Values estimated by a neural network for materials that may not exist (not first-principles results).

[ML-r²SCAN+rVV10 with HSE06 band edges] P21/m HfSe3(001) covered by F-43m CdSe(110): hole barrier from CdSe into HfSe3 = -0.25 eV
[ML-r²SCAN+rVV10 with HSE06 band edges] F-43m BeTe(110) on Fm-3m Rb2Se(110): hole barrier from BeTe into Rb2Se = 1.06 eV
[ML-r²SCAN+rVV10 with HSE06 band edges] Fd-3m Ge(110) covered by P-4m2 AlInP2(100) [zincblende (110)], coincidence cell 2: hole barrier from AlInP2 into Ge = -1.30 eV
[ML-r²SCAN+rVV10 with HSE06 band edges] Fm-3m HgF2(110) on Fdd2 Au2O3(010): hole barrier from HgF2 into Au2O3 = -1.18 eV